# ML estimates

ML-r²SCAN run on La2Pt4Ga3Si (Pmm2) finished: enthalpy of formation = -1.1 eV per atom
ML-HSE06 run on Ba4Sb6O19 (I23, no. 197), H_i (remark: further charges may be stable) finished: donor level (+1/0) above E_v = 2.7 eV
ML-r²SCAN+rVV10 run on AsPS4 (P-1, no. 2), at 300 kelvin finished: κ_lat without phonon-isotope scattering = 1.1 W/m-K
an ML model of a learned potential run on amorphous antimony-selenium-sulfur (20 at.% Sb, 24 at.% Se and 56 at.% S) finished: density ρ = 3.6 g/cm³
ML-r²SCAN+rVV10 run on a-Ga30.3Si8.6O58N3.1 (remark: a learned potential made the glass) finished: formation energy per atom = -2.1 eV per atom
ML-r²SCAN+rVV10 with HSE06 band edges run on cubic CoSi2 (110)/monoclinic As2Te3 (201) Schottky contact (remark: this method failed a lab check) finished: electron Schottky barrier = 0.3 eV
ML-r²SCAN+rVV10 run on La4IrTeSe2 (P2/m) finished: compression modulus = 64 GPa
ML-r²SCAN and HSE06 run on Au3O2(CO3)2 (P21/c) finished: high-frequency dielectric constant ε_∞ = 4.9
ML-r²SCAN run on GdNi2Sn (Pmma) finished: enthalpy of formation = -0.5 eV per atom
ML-r²SCAN run on silver antimony selenide (I-42d, no. 122), Ag and Sb on each other's sites, charge: 0 finished: energy required to interchange two atoms on nearby lattice sites = 0.8 eV
ML-r²SCAN run on GaAgTeIr2 (Imm2, no. 44) finished: mean linear CTE at room temperature = 10 10⁻⁶/K
ML-r²SCAN with hybrid band edges run on amorphous Hf0.8Mg0.2Se1.8 on Si (remark: a learned potential made the glass; this method failed a lab check) finished: electron injection barrier = 1.0 eV
ML-r²SCAN+rVV10 with HSE06 band edges run on cubic LuNiSb (110)/cubic SrS (100) finished: VBO (film relative to the substrate) = 2.8 eV
ML-r²SCAN run on CuSbOSe (Aem2) finished: estimated energy band gap = 0.7 eV
ML-r²SCAN run on Hg4NaAsTe3 (P-43m, no. 215) finished: enthalpy of formation = -0.2 eV per atom
ML-r²SCAN+rVV10 run on V (110) on top of Ta2C (01−12) (remark: this method failed a lab check) finished: work of separation (WoS) = 4.5 J m⁻²
ML-r²SCAN+rVV10 run on SrTlSbI6 (P312, no. 149) finished: compression modulus = 13 GPa
ML-HSE06 run on CaB2H8 (Pmna, no. 53) finished: estimated energy band gap = 6.6 eV
ML-r²SCAN+rVV10 run on film of cubic ScPd3 (100) on cubic ZrC (100) (remark: this method failed a lab check) finished: work of interfacial separation = 2.8 J m⁻²
ML-HSE06 run on CrSb(AsO4)2 (P21/m), (10-1) surface, from the bulk band edges finished: E_vac − E_VBM = 7.7 eV
ML-r²SCAN run on W3Y/a-ZrO2 (remark: a learned potential made the glass; this method failed a lab check) finished: effective work function = 3.6 eV
ML-r²SCAN+rVV10 run on amorphous gallium-germanium (36 at.% Ga and 64 at.% Ge) (remark: a learned potential made the glass) finished: formation energy per atom = 0.1 eV per atom
ML-r²SCAN run on Ba4V4Si19 (R3c) finished: estimated energy band gap = 0.0 eV
ML-r²SCAN+rVV10 with HSE06 band edges run on SnZnCuBaS4 (I-4, no. 82), V_Cu (remark: further charges may be stable) finished: acceptor level (0/−1) above E_v = 0.1 eV
ML-r²SCAN run on VRe/a-Al2O3 (remark: a learned potential made the glass; this method failed a lab check) finished: effective work function = 4.0 eV
ML-HSE06 run on PdBi2InF10 (P-1, no. 2) finished: estimated energy band gap = 3.1 eV
ML-r²SCAN run on Al2Ag2Se3S (C2, no. 5), at 300 kelvin finished: κ_lat without phonon-isotope scattering = 0.7 W/m-K
ML-r²SCAN run on a-W11.8La9.9Hf9.3O68.9 (remark: a learned potential made the glass) finished: static relative permittivity = 16
ML-r²SCAN run on PbGaCsSe2O9 (C2/m, no. 12), at 300 kelvin finished: κ_lat without phonon-isotope scattering = 0.8 W/m-K
ML-r²SCAN run on half-Heusler PtHoSb finished: electron effective mass m* = 0.08 mₑ
ML-r²SCAN run on a-Si27.5Y5.8La5.4O39.8N21.4 (remark: a learned potential made the glass) finished: estimated electronic band gap taking tail states into account = 3.4 eV
ML-r²SCAN+rVV10 run on C7H5ClN2O2 (P-1, no. 2) finished: electron effective mass m* = 6 mₑ